RaRu<sub>6</sub>O<sub>12</sub> (P4/n) / ML-r²SCAN / isochoric specific heat capacity (298 K): 0.347 kJ/(kg K)